Q: What does ML-r2SCAN+rVV10 shifted to the HSE06 gap give for Cs2CeI2Cl4 (space group I4/mmm)?
A: The threshold energy for direct absorption of 1 per micrometer is 2.53 eV.

Task: estimate the ML-r²SCAN result for SrZr5Sc2As5 (strontium zirconium scandium arsenide) (space group I4/mmm).
Answer: elastic tensor component C66 81.7 GPa

Task: estimate the ML-r²SCAN result for TiAs2O4 (space group P21/c) (at 300 K).
Answer: lattice thermal conductivity including grain-boundary scattering (100 nm grains) 2.58 W/(m·K)

Task: estimate the ML-r²SCAN result for Hf4SnC3 (hafnium tin carbide) (space group P6_3/mmc).
Answer: speed of longitudinal sound waves 5.46 km/s

Task: estimate the ML-r²SCAN result for Sb2O(PO4) (space group C2/c).
Answer: volume per atom 15.6 A^3/atom

Task: estimate the ML-r²SCAN result for PtIn2Sn (space group Fm-3m).
Answer: ε_2^inter(0.5 eV) 63

Q: What does ML-r2SCAN shifted to the HSE06 gap give for CaSb2O6 (space group P-31m)?
A: The threshold energy for direct absorption of 1 per micrometer is 5.19 eV.

Task: estimate the ML-r2SCAN+rVV10 result for N24H30Sr4O14 (space group P-1).
Answer: elastic tensor component C44 13.9 GPa

Q: What does ML-r2SCAN+rVV10 and r2SCAN give for K2ZrS3 (potassium zirconium sulfide) (space group P2_1/m)?
A: The total IR intensity is 2555 km/mol.

Q: What does ML-r²SCAN give for LiAgCdF6 (lithium silver cadmium fluoride) (space group P-31c)?
A: The density-of-states mass m_d* for holes is 9.8 m0.

Task: estimate the ML-r²SCAN result for the Sc-Ru-Mn-Ga compound ScRuMnGa (space group Pmmm).
Answer: bulk modulus B 128 GPa

Task: estimate the ML-r²SCAN result for Cs2KMn(GeN)6 (space group P21/c).
Answer: fractional change in magnetic moment per fractional change in volume 0.26

Q: What does ML-r2SCAN+rVV10 give for YSc2MnS6 (yttrium scandium manganese sulfide) (space group Cmc2_1)?
A: The vibrational free energy F_vib at T = 200 K is 21.4 meV/atom.

Task: estimate the ML-r²SCAN result for the Y-Al compound Y3Al (space group P312).
Answer: ε_2^inter(5 eV) 5.10

Task: estimate the ML-r²SCAN result for Sr5Al3InP8 (strontium aluminum indium phosphide) (space group P2/m).
Answer: elastic tensor component C33 102 GPa

Q: What does ML-r²SCAN give for Y3HgO (space group Pm-3m)?
A: The DOS at E_F is 0.421 per eV per atom.